A fitted model's guesses for materials that may not exist (not calculations)

GaAsSb (Sb content 50%)/AlGaSb (Al content 62.5%) heterostructure (substrate: AlP0.875Sb0.125(001)) by ML-HSE06 + SOC (remark: this method failed a lab check) => valence band offset ΔEv (positive if lower in the second layer) -0.2 eV
ZnSSe (Se content 56.25%)/InGaP (In content 50%) heterostructure (substrate: GaAs(110)) by ML-HSE06 + SOC (remark: this method failed a lab check) => valence band offset ΔEv (positive if lower in the second layer) -0.6 eV
SiSn (Sn content 6.25%)/Al0.875Ga0.125As0.8125P0.1875 heterostructure (substrate: AlP(001)) by ML-HSE06 + SOC (remark: this method failed a lab check) => valence band offset ΔEv (positive if lower in the second layer) 0.4 eV
InAlP (In content 87.5%)/InGaP (In content 62.5%) heterostructure (substrate: GaAs(001)) by ML-HSE06 + SOC (remark: this method failed a lab check) => valence band offset ΔEv (positive if lower in the second layer) 0.0 eV
Al0.5Ga0.5As0.625Sb0.375/In0.5625Ga0.4375As0.8125Sb0.1875 heterostructure (substrate: GaAs(001)) by ML-HSE06 + SOC (remark: this method failed a lab check) => valence band offset ΔEv (positive if lower in the second layer) -0.2 eV
In0.125Al0.875As/In0.1875Ga0.8125P0.8125Sb0.1875 on AlAs0.125P0.875(001) by ML-HSE06 + SOC (remark: this method failed a lab check) => valence band offset ΔEv (positive if lower in the second layer) -0.4 eV
In0.6875Al0.3125As0.75P0.25/In0.4375Al0.4375Ga0.125As heterostructure (substrate: GaSb(110)) by ML-HSE06 + SOC (remark: this method failed a lab check) => valence band offset ΔEv (positive if lower in the second layer) -0.1 eV
Hg0.1875Zn0.8125S/Cd0.3125Mg0.6875Se on GaAs(001) by ML-HSE06 + SOC (remark: this method failed a lab check) => valence band offset ΔEv (positive if lower in the second layer) 0.0 eV
In0.5625Ga0.4375As/Hg0.125Cd0.875S on InAs0.6875Sb0.3125(001) by ML-HSE06 + SOC (remark: this method failed a lab check) => valence band offset ΔEv (positive if lower in the second layer) 1.1 eV
AlGaSb (Al content 75%)/Al0.6875Ga0.3125As0.4375Sb0.5625 heterostructure (substrate: InP(001)) by ML-HSE06 + SOC (remark: this method failed a lab check) => valence band offset ΔEv (positive if lower in the second layer) 0.4 eV
In0.1875Al0.625Ga0.1875As/InAlAs (In content 56.25%) heterostructure (substrate: AlAs(110)) by ML-HSE06 + SOC (remark: this method failed a lab check) => valence band offset ΔEv (positive if lower in the second layer) -0.3 eV
ZnCdSe (Zn content 87.5%)/Zn0.3125Cd0.6875S0.75Se0.25 heterostructure (substrate: AlP(001)) by ML-HSE06 + SOC (remark: this method failed a lab check) => valence band offset ΔEv (positive if lower in the second layer) 0.4 eV
CdSSe (Se content 12.5%)/InAs heterostructure (substrate: InP(001)) by ML-HSE06 + SOC (remark: this method failed a lab check) => valence band offset ΔEv (positive if lower in the second layer) -1.4 eV
InP/Zn0.5Mg0.5Se0.625Te0.375 heterostructure (substrate: Zn0.25Cd0.75Se(001)) by ML-HSE06 + SOC (remark: this method failed a lab check) => valence band offset ΔEv (positive if lower in the second layer) 0.3 eV
CdS0.1875Se0.8125/In0.5625Al0.4375P on InP0.75Sb0.25(001) by ML-HSE06 + SOC (remark: this method failed a lab check) => valence band offset ΔEv (positive if lower in the second layer) -0.5 eV
GaAs0.875Sb0.125/Zn0.3125Mg0.6875S0.625Se0.375 on InP(110) by ML-HSE06 + SOC (remark: this method failed a lab check) => valence band offset ΔEv (positive if lower in the second layer) 1.9 eV
AlAsP (P content 68.75%)/AlAs0.4375P0.1875Sb0.375 heterostructure (substrate: GaAs(001)) by ML-HSE06 + SOC (remark: this method failed a lab check) => valence band offset ΔEv (positive if lower in the second layer) -0.9 eV
In0.5Al0.25Ga0.25As/GaAsSb (Sb content 56.25%) heterostructure (substrate: InP(001)) by ML-HSE06 + SOC (remark: this method failed a lab check) => valence band offset ΔEv (positive if lower in the second layer) -0.6 eV
InGaP (In content 18.75%)/Hg0.0625Mg0.9375S0.8125Se0.1875 heterostructure (substrate: GaAs(110)) by ML-HSE06 + SOC (remark: this method failed a lab check) => valence band offset ΔEv (positive if lower in the second layer) 1.7 eV
GaP/AlAsSb (Sb content 12.5%) heterostructure (substrate: GaAs(001)) by ML-HSE06 + SOC (remark: this method failed a lab check) => valence band offset ΔEv (positive if lower in the second layer) 0.0 eV
Al0.25Ga0.75As0.1875Sb0.8125/In0.0625Al0.9375As0.3125Sb0.6875 heterostructure (substrate: In0.625Al0.375As(001)) by ML-HSE06 + SOC (remark: this method failed a lab check) => valence band offset ΔEv (positive if lower in the second layer) 0.4 eV
GaAsSb (Sb content 75%)/AlGaAs (Al content 25%) heterostructure (substrate: GaAs(001)) by ML-HSE06 + SOC (remark: this method failed a lab check) => valence band offset ΔEv (positive if lower in the second layer) 1.1 eV
SiGe (Ge content 43.75%)/InAs heterostructure (substrate: Ge(001)) by ML-HSE06 + SOC (remark: this method failed a lab check) => valence band offset ΔEv (positive if lower in the second layer) -0.1 eV
InAlP (In content 31.25%)/InGaAs (In content 50%) heterostructure (substrate: AlAs(001)) by ML-HSE06 + SOC (remark: this method failed a lab check) => valence band offset ΔEv (positive if lower in the second layer) -0.9 eV